According to ML-r²SCAN, Ge and Sn on each other's sites in PrSnGe in Cmcm (charge: 0) has a formation energy of a close antisite pair of 0.3 eV.
According to ML-r2SCAN+rVV10, the (Ir_O + O_Ir) defect complex in Sn₂IrO₆ in Pbcn (charge: 0) has a formation energy of a close antisite pair of 5.7 eV.
According to ML-r²SCAN, the (Cu_Sc + Sc_Cu) defect complex in Sc₂Cu in I4/mmm (charge: 0) has a formation energy of a close antisite pair of 1.9 eV.
According to ML-r²SCAN, the (Bi_Sn + Sn_Bi) defect complex in Ba₃Sn₃Bi₄ in R-3m (charge: 0) has a formation energy of a close antisite pair of 0.1 eV.
According to ML-r²SCAN, the (Mg_In + In_Mg) defect complex in Y₂Mg₂In in P4/mbm (charge: 0) has a formation energy of a close antisite pair of 0.5 eV.
At the ML-r2SCAN+rVV10 level, the (Se_W + W_Se) defect complex in WSe₂ in P6₃/mmc (charge: 0) shows a formation energy of a close antisite pair of 8.6 eV.
At the ML-r²SCAN level, the (Ti_Mg + Mg_Ti) defect complex in Mg₃TiSe₆ in R-3 (charge: 0) shows a formation energy of a close antisite pair of 0.6 eV.
According to ML-r²SCAN, the (C_Y + Y_C) defect complex in Y₅Mn₂C₇ in Cmmm (charge: 0) has a formation energy of a close antisite pair of 6.5 eV.
According to ML-r²SCAN, the (Sr_Y + Y_Sr) defect complex in SrY₂Ti₃O₁₀ in P2₁/m (charge: 0) has a formation energy of a close antisite pair of 1.1 eV.
According to ML-r²SCAN, Pt and Sn on each other's sites in PtSn4 in Ccce (charge: 0) has a formation energy of a close antisite pair of 1.9 eV.
According to ML-r2SCAN+rVV10, the (Co_Ir + Ir_Co) defect complex in Zr₈Co₃IrS₄ in R-3m (charge: 0) has a formation energy of a close antisite pair of 0.0 eV.
According to ML-r²SCAN, the (Au_Sn + Sn_Au) defect complex in SrCuAu₄Sn₂ in R-3m (charge: 0) has a formation energy of a close antisite pair of 0.3 eV.
According to ML-r²SCAN, the (Pd_Cu + Cu_Pd) defect complex in PdCu₃As in P2₁/m (charge: 0) has a formation energy of a close antisite pair of 0.3 eV.
At the ML-r²SCAN level, one potassium and one vanadium atom with their lattice sites swapped in glaserite-type K₃ScV₂O₈ (charge: 0) shows a formation energy of a close antisite pair of 5.7 eV.
At the ML-r²SCAN level, Ag and In on each other's sites in AgInO2 in R-3m (charge: 0) shows a formation energy of a close antisite pair of 4.0 eV.
According to ML-r²SCAN, the (Mn_Au + Au_Mn) defect complex in ZrMnAg₂Pd₆Au₁₀ in P4₂/mmc (charge: 0) has a formation energy of a close antisite pair of 0.1 eV.
At the ML-r²SCAN level, one strontium and one vanadium atom with their lattice sites swapped in Sr₄Ca₂V₃P₉ in P1 (charge: 0) shows a formation energy of a close antisite pair of 3.4 eV.
According to ML-r²SCAN, Rh and In on each other's sites in FeRh4Zn2In in P4/mmm (charge: 0) has a formation energy of a close antisite pair of 0.8 eV.
According to ML-r²SCAN, Rh and Mg on each other's sites in La2MgRhO6 in P21/c (charge: 0) has a formation energy of a close antisite pair of 1.0 eV.
At the ML-r²SCAN level, Ir and Co on each other's sites in Co2Ir3 in I4/mmm (charge: 0) shows a formation energy of a close antisite pair of 0.1 eV.
At the ML-r²SCAN level, the (Fe_Rh + Rh_Fe) defect complex in FeRh₃ in Pm-3m (charge: 0) shows a formation energy of a close antisite pair of 0.3 eV.
According to ML-r²SCAN, the (Ti_Mo + Mo_Ti) defect complex in Zr₇TiMo₁₆O₆₄ in C2/m (charge: 0) has a formation energy of a close antisite pair of 2.0 eV.
According to ML-r²SCAN, the (O_Sr + Sr_O) defect complex in SrNb₂O₆ in P2₁/c (charge: 0) has a formation energy of a close antisite pair of 8.4 eV.
At the ML-r2SCAN+U level, Fe and Pb on each other's sites in FePbO2 in R-3m (charge: 0) shows a formation energy of a close antisite pair of 2.7 eV.
At the ML-r2SCAN+U level, the (Ti_Sb + Sb_Ti) defect complex in TiSbCO₅ in C2/m (charge: 0) shows a formation energy of a close antisite pair of 2.2 eV.
According to ML-r²SCAN, Zn and Se on each other's sites in Y4ZnPSe2 in P2/m (charge: 0) has a formation energy of a close antisite pair of 1.7 eV.
At the ML-r²SCAN level, the (Fe_Si + Si_Fe) defect complex in GdFe₉Si₄ in I4/mcm (charge: 0) shows a formation energy of a close antisite pair of 0.8 eV.
According to ML-r2SCAN+U, the (Sr_Mn + Mn_Sr) defect complex in Sr₁₄CoMnO₁₆ in P4/mmm (charge: 0) has a formation energy of a close antisite pair of 0.9 eV.
At the ML-r²SCAN level, Sr and Ga on each other's sites in Sr3MgGa2 in P2/m (charge: 0) shows a formation energy of a close antisite pair of 1.8 eV.
At the ML-r²SCAN level, the (Al_Ir + Ir_Al) defect complex in ScIrAl₂ in Cmcm (charge: 0) shows a formation energy of a close antisite pair of 1.7 eV.
According to ML-r²SCAN, the (Au_Ge + Ge_Au) defect complex in Sr₃Au₈Ge₃ in Pnnm (charge: 0) has a formation energy of a close antisite pair of 0.1 eV.
According to ML-r²SCAN, Sn and Nb on each other's sites in SnNb4O12 in C2 (charge: 0) has a formation energy of a close antisite pair of 0.4 eV.